## orthorhombic RaLaAlO4 (P2_12_12_1), (120)-oriented surface
an ML model of the study of adsorption in HSE06 (starting from r2SCAN's structures) results
adsorption energy of F by HSE06: -0.8 eV

## amorphous Si0.97Al0.03Ox
ML-r2SCAN results
remark: a learned potential made the glass
formation energy: -2.9 eV/atom